According to ML-r²SCAN, tetragonal Rb3Ti4F16(112) surface (P-4m2) has a vacuum work function of 3.69 eV.